Surrogate-model predictions for possibly hypothetical materials (not first-principles results):

Bi2O9S2 (P41212) by ML-r²SCAN -> static dielectric constant κ 22
MgO6Sr2Te (Fm-3m) by ML-r²SCAN -> hole effective mass 1.8 m0
1L tungsten diselenide channel with an a-Nb0.6Hf0.4O2.3 dielectric by ML-r2SCAN with hybrid band edges (remark: a learned potential made the glass; this method failed a lab check) -> electron barrier from WSe2 into Nb0.6Hf0.4O2.3 0.0 eV
Li4SnGeO6 (C2), Li vacancy by ML-HSE (remark: further charges may be stable) -> acceptor ionization energy (0/−) 0.8 eV
1L titanium trisulfide/tungsten disilicide (110) interface by ML-r2SCAN+rVV10 with HSE06 band edges (remark: this method failed a lab check) -> electron Schottky barrier 0.1 eV
ZnxCd1−xTe (x = 0.5)/In0.6875Ga0.3125As0.4375Sb0.5625 heterostructure on a (001) AlSb substrate by ML-HSE06 + SOC (remark: this method failed a lab check) -> electron barrier from Zn0.5Cd0.5Te into In0.6875Ga0.3125As0.4375Sb0.5625 -0.9 eV
4H-SiC channel with an a-Ca0.7La0.3O1.15 dielectric by ML-r2SCAN with hybrid band edges (remark: a learned potential made the glass; this method failed a lab check) -> electron barrier from 4H-SiC into Ca0.7La0.3O1.15 -0.5 eV
P3Ru (P-1), Ge_{P} defect by ML-r2SCAN with HSE06 band edges (remark: further charges may be stable) -> acceptor ionization energy (0/−) 0.2 eV
GaLaPRh2 (P4/nmm), (001) surface by ML-r²SCAN -> E_vac − E_F 3.1 eV
InNa4O24Sc3Si8 (P2) by ML-HSE -> predicted energy band gap 6.6 eV
Li2HgSiSe4 (I-4), (120) surface, from the bulk band edges by ML-HSE -> VBM depth below vacuum 6.6 eV
NiZnAl2 (Fm-3m), (110) surface by ML-RPBE -> RPBE ΔE_ads(*C) 3.1 eV